At the ML-r2SCAN+rVV10 with HSE06 band edges level, platinum(111) [Fm-3m]/yttrium scandate (001) [Pnma] (remark: this method failed a lab check) shows an electron barrier of 3.80 eV.
According to ML-r2SCAN+rVV10 with HSE06 band edges, rhodium silicide (111) [P2_13]/GST124(0001) [R-3m], coincidence cell 2 (remark: this method failed a lab check) has an electron barrier of 0.03 eV.
At the ML-r2SCAN+rVV10 with HSE06 band edges level, PaAs2(101) [P4/nmm]/aluminum fluoride (11-20) [R-3c] (remark: this method failed a lab check) shows an electron barrier of 2.92 eV.
According to ML-r2SCAN+rVV10 with HSE06 band edges, Ti2AlN(0001) [P6_3/mmc]/lanthanum niobate (110) [C2/c] (remark: this method failed a lab check) has an electron barrier of 0.79 eV.
At the ML-r2SCAN+rVV10 with HSE06 band edges level, terbium arsenide (100) [Fm-3m]/barium zincate (0001) [P3_121] (remark: this method failed a lab check; 4f levels left out) shows an electron barrier of 1.05 eV.
According to ML-r2SCAN+rVV10 with HSE06 band edges, P6/mmm YSi2(10-10) on Fddd RuAl2(101) (remark: this method failed a lab check) has an electron barrier of 0.70 eV.
At the ML-r2SCAN+rVV10 with HSE06 band edges level, iridium oxide (100) [P4_2/mnm]/lithium fluoride (100) [Fm-3m] (remark: this method failed a lab check) shows an electron barrier of 5.58 eV.
According to ML-r2SCAN+rVV10 with HSE06 band edges, ZrRu(111) [Pm-3m]/indium nitride (10-10) [P6_3mc] (remark: this method failed a lab check) has an electron barrier of -0.84 eV.
According to ML-r2SCAN+rVV10 with HSE06 band edges, NbIr(100) [P4/mmm]/InGaO3(11-20) [P6_3/mmc] (remark: this method failed a lab check) has an electron barrier of -0.09 eV.
According to ML-r2SCAN+rVV10 with HSE06 band edges, Fm-3m Ag(110) on Pmn21 Te2SO7(010) (remark: this method failed a lab check) has an electron barrier of 0.38 eV.
At the ML-r2SCAN+rVV10 with HSE06 band edges level, titanium(0001) [P6_3/mmc]/titanium nickel tin (110) [F-43m] (remark: this method failed a lab check) shows an electron barrier of 0.06 eV.
According to ML-r2SCAN+rVV10 with HSE06 band edges, LaCd(110) [Pm-3m]/tantalum borate (110) [I4_1/amd] (remark: this method failed a lab check) has an electron barrier of 0.81 eV.
According to ML-r2SCAN+rVV10 with HSE06 band edges, LaRh2(100) [Fd-3m]/gallium germanium telluride (0001) [R-3m] (remark: this method failed a lab check) has an electron barrier of 0.53 eV.
At the ML-r2SCAN+rVV10 with HSE06 band edges level, tantalum diboride (0001) [P6/mmm]/lutetium niobate (010) [C2/c] (remark: this method failed a lab check) shows an electron barrier of 0.74 eV.
At the ML-r2SCAN+rVV10 with HSE06 band edges level, platinum(110) [Fm-3m]/silica(10-11) [P3_121] (remark: this method failed a lab check) shows an electron barrier of 4.35 eV.
At the ML-r2SCAN+rVV10 with HSE06 band edges level, yttrium antimonide (100) [Fm-3m]/Cu2CdGeTe4(001) [I-42m] (remark: this method failed a lab check) shows an electron barrier of 0.19 eV.
According to ML-r2SCAN+rVV10 with HSE06 band edges, tantalum(110) [Im-3m]/Ag2BaGeS4(110) [I-42m] (remark: this method failed a lab check) has an electron barrier of 0.52 eV.
At the ML-r2SCAN+rVV10 with HSE06 band edges level, ditantalum nitride (11-2-1) [P-31m]/cesium hydride (100) [Fm-3m] (remark: this method failed a lab check) shows an electron barrier of 0.10 eV.
At the ML-r2SCAN+rVV10 with HSE06 band edges level, FeNi(101) [P4/mmm]/germanium(111) [Fd-3m], coincidence cell 2 (remark: this method failed a lab check) shows an electron barrier of 0.66 eV.
According to ML-r2SCAN+rVV10 with HSE06 band edges, CuAl(001) [C2/m]/magnesium silicide (111) [Fm-3m] (remark: this method failed a lab check) has an electron barrier of 0.07 eV.
According to ML-r2SCAN+rVV10 with HSE06 band edges, yttrium disilicide (11-20) [P6/mmm]/sodium oxide (110) [Fm-3m] (remark: this method failed a lab check) has an electron barrier of 0.20 eV.
According to ML-r2SCAN+rVV10 with HSE06 band edges, Cmc21 WP2(010) on I-42m Cu2HgSiTe4(103) (remark: this method failed a lab check) has an electron barrier of 0.32 eV.
According to ML-r2SCAN+rVV10 with HSE06 band edges, palladium silicide (0001) [P-62m]/alumina(100) [C2/m] (remark: this method failed a lab check) has an electron barrier of 2.47 eV.
According to ML-r2SCAN+rVV10 with HSE06 band edges, niobium nitride (10-10) [P-6m2]/sodium sulfide (110) [Fm-3m] (remark: this method failed a lab check) has an electron barrier of 1.65 eV.
At the ML-r2SCAN+rVV10 with HSE06 band edges level, Pd7Se4(110) [P2_12_12]/zinc sulfide (110) [F-43m] (remark: this method failed a lab check) shows an electron barrier of 1.73 eV.
According to ML-r2SCAN+rVV10 with HSE06 band edges, I4/mcm CuAl2(110) on P-4m2 CdZnTe2(100) [zincblende (110)] (remark: this method failed a lab check) has an electron barrier of 0.68 eV.
According to ML-r2SCAN+rVV10 with HSE06 band edges, titanium carbide (100) [Fm-3m]/silica(001) [P4_12_12] (remark: this method failed a lab check) has an electron barrier of 3.92 eV.
According to ML-r2SCAN+rVV10 with HSE06 band edges, tantalum phosphide (001) [I4_1md]/MgBe2N2(0001) [P-3m1], coincidence cell 3 (remark: this method failed a lab check) has an electron barrier of 2.77 eV.
At the ML-r2SCAN+rVV10 with HSE06 band edges level, niobium phosphide (001) [I4_1md]/sodium chloride (100) [Fm-3m] (remark: this method failed a lab check) shows an electron barrier of 1.08 eV.
At the ML-r2SCAN+rVV10 with HSE06 band edges level, titanium monosilicide (001) [Pnma]/silver thiophosphate (110) [Pmn2_1] (remark: this method failed a lab check) shows an electron barrier of 1.11 eV.
At the ML-r2SCAN+rVV10 with HSE06 band edges level, lithium(100) [Im-3m]/barium molybdate (001) [I4_1/a] (remark: this method failed a lab check) shows an electron barrier of 0.42 eV.
According to ML-r2SCAN+rVV10 with HSE06 band edges, Fm-3m InTe(100) on Imma Zn2SnO4(101) [spinel (111)] (remark: this method failed a lab check) has an electron barrier of 0.29 eV.